Estimates, from a fitted model

Columns: ML-estimated band gap E_g [electronvolts]; ML-estimated mean atomic volume [Å³]; ML-estimated T_m [kelvins]; ML-estimated thermal conductivity [W/(m K)]
CuNiTe₀.₀₈S₁.₉₂: 0.51, 16.1, 1080, 3.45
Cs₂MnSb₂Se₅: 1.40, 33, 923, 0.62
K₉.₅Rb₀.₅Zn₄Ge₄S₁₇: 3.30, 26, 1089, 1.09
PbCl₀.₈₅I₀.₁₅F: 4.12, 21, 841, 0.53
MgSbBrO₂: 3.67, 18.5, 1081, 2.13
Nb₂PdS₄Se₂: 0.76, 19.7, 1377, 6.8
CuSbSrS₁.₆Se₁.₄: 1.55, 24, 996, 0.72
Cu₆Ge₆F₂₄H₁₂: 3.90, 12.5, 393, 1.24
K₁₀Sn₄Ge₄S₁₇: 2.57, 27, 948, 0.84
Tm₂S₂.₁Te₀.₉: 2.23, 27, 1887, 2.29
Ba₄InN₃O: 1.21, 23, 1257, 1.13
K₁.₉₄Cs₀.₀₆SO₄: 7.55, 15.7, 1084, 1.29
Sr₂GeAs₄O₁₀: 3.82, 15.5, 1098, 1.35
Zn6Se2.05S2.95Cl2: 2.58, 22, 1232, 1.81
BrGe₂Pr₃S₈: 2.62, 24, 1400, 0.90
HgBr0.25O0.75: 2.25, 19.1, 827, 1.19